Formula; Space group; Method; Absorption of a small sphere in water (400 to 700 nm) [μm²/μm³]
Ga₂Hf₄Ag₅; Pmm2; ML-r2SCAN; 16.7
Hf3Mg2Sc3Ag8; Pmna; ML-r2SCAN; 24.4
ZrDySb; P4/nmm; ML-r2SCAN+rVV10; 14.5
Ga₂FeRu; P4/mmm; ML-r2SCAN; 14.0
Ba₈Cu₃GePd₂; P3; ML-r2SCAN; 26.7
Cu₉Zn₅Hf₂; Cmcm; ML-r2SCAN; 18.2
WNb₁₄Ge; Cmmm; ML-r2SCAN; 12.9
Ga₇AuLa₂; P4̄3n; ML-r2SCAN; 11.3